These calculated values have been blurred a little, so none is exact

When Ga on Si's site next to Pt on Si's site in diamond cubic Si (Fd-3m) is calculated with approximate HSE, the binding energy ((Ga<sub>Si</sub>-Pt<sub>Si</sub>)<sup>0</sup> from Ga<sub>Si</sub><sup>-1</sup> + Pt<sub>Si</sub><sup>+1</sup>, positive if bound) is 0.69 eV.
We ran approximate HSE on a pair made of a Zn vacancy and the H interstitial in zinc selenide and found that its binding energy (neutral pair from neutral constituents, positive if bound) is 3.39 eV.
We ran approximate HSE on a vacancy of Si next to a vacancy of Si in 4H-SiC (P63mc) (remark: v_Si–v_Si(-1) can rearrange into a lower defect; the host may rearrange around v_Si–v_Si(-1); v_Si can rearrange into a lower defect) and found that its binding energy ((V<sub>Si</sub>-V<sub>Si</sub>)<sup>-1</sup> from V<sub>Si</sub><sup>-1</sup> + V<sub>Si</sub><sup>0</sup>, positive if bound) is -0.38 eV.
When a pair made of Ge on the Si site and Mg on the Si site in β-silicon nitride is calculated with approximate HSE (remark: Ge_Si–Mg_Si(-4) has rearranged away from the named sites; some electrons of Ge_Si–Mg_Si(-4) may be the host's own; Ge_Si–Mg_Si(-4) may not be converged), the binding energy ((Ge<sub>Si</sub>-Mg<sub>Si</sub>)<sup>-4</sup> from Ge<sub>Si</sub><sup>-2</sup> + Mg<sub>Si</sub><sup>-2</sup>, positive if bound) is -1.3 eV.
When Al on Ga's site next to Mn on Ga's site in wurtzite GaN (P63mc) is calculated with approximate HSE, the binding energy (neutral pair from neutral constituents, positive if bound) is -0.01 eV.
When a pair made of Si on the Al site and an As vacancy in aluminum arsenide is calculated with approximate HSE (remark: Si_Al–v_As can rearrange into a lower defect), the binding energy ((Si<sub>Al</sub>-V<sub>As</sub>)<sup>0</sup> from Si<sub>Al</sub><sup>+1</sup> + V<sub>As</sub><sup>-1</sup>, positive if bound) is 0.71 eV.
When a vacancy of O next to interstitial H in wurtzite BeO (P63mc) is calculated with approximate HSE (remark: the atom fills the vacancy), the binding energy (Fermi energy at mid-gap, positive if bound) is 3.73 eV.
When a pair made of Sb on the Ge site and a Ge vacancy in rutile germanium dioxide is calculated with approximate HSE (remark: the host may rearrange around Sb_Ge–v_Ge(+3); a lower state of Sb_Ge–v_Ge(+3) may be missing; v_Ge(0) can rearrange into a lower defect; the host may rearrange around v_Ge(0); v_Ge can rearrange into a lower defect), the binding energy ((Sb<sub>Ge</sub>-V<sub>Ge</sub>)<sup>+3</sup> from Sb<sub>Ge</sub><sup>+1</sup> + V<sub>Ge</sub><sup>0</sup> + 2 h⁺, positive if bound) is 1.52 eV.
When a pair made of La on the Hf site and Ta on the Hf site in ordered Hf<sub>0.5</sub>Zr<sub>0.5</sub>O<sub>2</sub> (Pc, no. 7) (an ordered alloy) is calculated with approximate HSE, the binding energy ((La<sub>Hf</sub>-Ta<sub>Hf</sub>)<sup>+1</sup> from La<sub>Hf</sub><sup>0</sup> + Ta<sub>Hf</sub><sup>+1</sup>, positive if bound) is -0.3 eV.
When a pair made of Hf on the Zr site and N on the O site in monoclinic zirconia (P2<sub>1</sub>/c, no. 14) is calculated with approximate HSE, the binding energy ((Hf<sub>Zr</sub>-N<sub>O</sub>)<sup>+4</sup> from Hf<sub>Zr</sub><sup>0</sup> + N<sub>O</sub><sup>+4</sup>, positive if bound) is 0.26 eV.
When a pair made of B on the Si site and Ga on the Si site in alpha-quartz silica (P3<sub>2</sub>21, no. 154) is calculated with approximate HSE, the binding energy ((B<sub>Si</sub>-Ga<sub>Si</sub>)<sup>-1</sup> from B<sub>Si</sub><sup>0</sup> + Ga<sub>Si</sub><sup>-1</sup>, positive if bound) is 0.4 eV.
We ran approximate HSE on a pair made of a substitutional Ga impurity and a substitutional Ga impurity in germanium (remark: Ga_Ge–Ga_Ge(0) may not be converged) and found that its binding energy ((Ga<sub>Ge</sub>-Ga<sub>Ge</sub>)<sup>0</sup> from Ga<sub>Ge</sub><sup>-1</sup> + Ga<sub>Ge</sub><sup>-1</sup> + 2 h⁺, positive if bound) is -0.21 eV.
When Li on Mg's site next to Ti on Mg's site in MgO (Fm-3m) is calculated with approximate HSE, the binding energy (Fermi energy at mid-gap, positive if bound) is 0.67 eV.
When Zn on Ga's site next to interstitial H in zinc-blende GaAs (F-43m) is calculated with approximate HSE, the binding energy (Fermi energy at the valence band edge, positive if bound) is 0.96 eV.
When N on O's site next to Y on Ti's site in anatase TiO2 (I41/amd) is calculated with approximate HSE, the binding energy ((N<sub>O</sub>-Y<sub>Ti</sub>)<sup>+1</sup> from N<sub>O</sub><sup>+2</sup> + Y<sub>Ti</sub><sup>-1</sup>, positive if bound) is 0.64 eV.
We ran approximate HSE on a pair made of Cl on the O site and the H interstitial in α-alumina (R-3c, no. 167) and found that its binding energy (neutral pair from neutral constituents, positive if bound) is 4.19 eV.
When a pair made of Ti on the Hf site and Y on the Hf site in hafnium oxide (Pca2<sub>1</sub>, no. 29) is calculated with approximate HSE, the binding energy ((Ti<sub>Hf</sub>-Y<sub>Hf</sub>)<sup>-3</sup> from Ti<sub>Hf</sub><sup>-2</sup> + Y<sub>Hf</sub><sup>-1</sup>, positive if bound) is -0.57 eV.
We ran approximate HSE on a pair made of C on the As site and a B vacancy in cubic boron arsenide (F-43m, no. 216) and found that its binding energy ((C<sub>As</sub>-V<sub>B</sub>)<sup>0</sup> from C<sub>As</sub><sup>-1</sup> + V<sub>B</sub><sup>0</sup> + h⁺, positive if bound) is 1.1 eV.
We ran approximate HSE on Sc on Al's site next to interstitial N in wurtzite AlN (P63mc) and found that its binding energy ((Sc<sub>Al</sub>-N<sub>i</sub>)<sup>-1</sup> from Sc<sub>Al</sub><sup>0</sup> + N<sub>i</sub><sup>-1</sup>, positive if bound) is 0.52 eV.
When Ta on Mo's site next to a vacancy of Mo in 2H-MoS2 (P63/mmc) is calculated with approximate HSE (remark: Ta_Mo–v_Mo(-3) may not be converged), the binding energy ((Ta<sub>Mo</sub>-V<sub>Mo</sub>)<sup>-3</sup> from Ta<sub>Mo</sub><sup>-1</sup> + V<sub>Mo</sub><sup>-2</sup>, positive if bound) is -0.34 eV.
When a pair made of F on the O site and Y on the Sn site in α-tin monoxide is calculated with approximate HSE (remark: F_O–Y_Sn(0) has rearranged away from the named sites), the binding energy (neutral pair from neutral constituents, positive if bound) is 0.32 eV.
We ran approximate HSE on Si on C's site next to interstitial C in C (Fd-3m) and found that its binding energy ((Si<sub>C</sub>-C<sub>i</sub>)<sup>+1</sup> from Si<sub>C</sub><sup>0</sup> + C<sub>i</sub><sup>+1</sup>, positive if bound) is 0.93 eV.
We ran approximate HSE on a pair made of Si on the Zn site and a Zn vacancy in zinc oxide and found that its binding energy ((Si<sub>Zn</sub>-V<sub>Zn</sub>)<sup>0</sup> from Si<sub>Zn</sub><sup>+2</sup> + V<sub>Zn</sub><sup>-2</sup>, positive if bound) is 2.47 eV.
We ran approximate HSE on a pair made of Si on the La site and Si on the La site in hexagonal lanthanum oxide (P-3m1, no. 164) and found that its binding energy (neutral pair from neutral constituents, positive if bound) is 0.7 eV.